Output of a DFT surrogate for possibly hypothetical materials (not simulated directly)

When Ca1 O16 Pb3 Te4 (P-4, no. 81) is calculated with ML-DFT (r2SCAN), the r2SCAN-calculated ε_inf is 4.53.

When an Au atom occupying an O lattice site in O4 P2 Zn1 (P21/c, no. 14) is calculated with ML-r2SCAN+rVV10 with HSE06 band edges (remark: further charges may be stable), the transition level ε(1+/0) measured from the VBM is 1.78 eV.